Surrogate-model predictions

Pm-3m NiAl(111) deposited on I4/mmm Rb2HgO2(001) / estimated r2SCAN+rVV10 (remark: this method failed a lab check: work of separation) / work of separation: 0.37 J/m^2
Pmc21 ScAlN2(100) [wurtzite (11-20)] deposited on 4H SiC(10-10) / estimated r2SCAN+rVV10 / work of separation: 2.54 J/m^2
I4/mmm Ba2ZnN2(110) on Immm Sr2PdO3(001) / estimated r2SCAN+rVV10 / work of separation: 0.69 J/m^2
F-43m NiMnSb(110) deposited on I-42d MgSiAs2(101) / estimated r2SCAN+rVV10 (remark: this method failed a lab check: work of separation) / work of separation: 1.38 J/m^2
Im-3m V(110) deposited on Fddd Sc2Te3(001) / estimated r2SCAN+rVV10 (remark: this method failed a lab check: work of separation) / work of separation: 1.9 J/m^2
R-3m CaCN2(01-12) on Ibam Ba2ZnBi2(011) / estimated r2SCAN+rVV10 / work of separation: 0.4 J/m^2
R3m NiS(11-20) on P-62m TaN(11-20) / estimated r2SCAN+rVV10 / work of separation: 0.83 J/m^2
Pm-3m SrTiO3(100) on Fm-3m MnSe(100) / estimated r2SCAN+rVV10 / work of separation: 1.43 J/m^2